Predictions of a model fitted to DFT for possibly hypothetical materials

| crystal | theory | remark | n-type Schottky barrier [eV] |
|---|---|---|---|
| CuS/Si(100) Schottky contact, with Ge segregated at the interface | ML-r2SCAN with HSE06 band edges | this method failed a lab check | 0.35 |
| film of Sc(0001) on GeO2(101) (rutile type) | ML-r2SCAN+rVV10 with HSE06 band edges | - | 0.39 |